Surrogate-model predictions

{"compound": "P63/m Nb3Se4 (10-10)/Fm-3m Al (111) stack", "method": "ML-estimated r²SCAN+rVV10", "work of separation [J/m2]": 1.4}
{"compound": "Pmmn Cu3Al (100)/F-43m LiZnN (110) stack", "method": "ML-estimated r²SCAN+rVV10", "remark": "this method failed a lab check: work of separation", "work of separation [J/m2]": 1.86}
{"compound": "Pm-3m Po(100) on Pm-3n Nb3Pt(110)", "method": "ML-estimated r²SCAN+rVV10", "work of separation [J/m2]": 2.86}
{"compound": "Pm-3m LaB6(111) on I4/mmm ZrH2(101)", "method": "ML-estimated r²SCAN+rVV10", "work of separation [J/m2]": 1.77}